# Properties predicted by machine learning for real and hypothetical materials

| compound | space group | theory | real refractive index (589 nm) |
|---|---|---|---|
| Rb2S | Fm-3m | ML-r²SCAN+rVV10 shifted to the HSE06 gap | 1.8 |
| orthorhombic TiZn5N4F2 | Amm2 | ML-r²SCAN shifted to the HSE06 gap | 2.3 |
| orthorhombic Be4H11C6BrO3 | Cmc21 | ML-r²SCAN shifted to the HSE06 gap | 1.7 |
| monoclinic Cr2SbO4Br | P21/c | ML-r²SCAN+U shifted to the HSE06 gap | 2.2 |
| Sr2MnP2 | P21/c | ML-r²SCAN+rVV10 shifted to the HSE06 gap | 3.5 |
| trigonal Mo2LiK3O8 | P-3m1 | ML-r²SCAN shifted to the HSE06 gap | 1.8 |
| monoclinic PaAgK2Te4 | P2/m | ML-r²SCAN shifted to the HSE06 gap | 3.0 |
| trigonal MoGa2LaO6 | P3m1 | ML-r²SCAN+U shifted to the HSE06 gap | 2.1 |
| monoclinic MnMg4O5 | Cm | ML-r²SCAN+U shifted to the HSE06 gap | 1.8 |
| monoclinic SrP3 | C2/m | ML-r²SCAN+rVV10 shifted to the HSE06 gap | 3.6 |
| trigonal MoTiCaO6 | P-31c | ML-r²SCAN shifted to the HSE06 gap | 2.3 |
| monoclinic Mo3Co2K8O16 | Cm | ML-r²SCAN+U shifted to the HSE06 gap | 1.8 |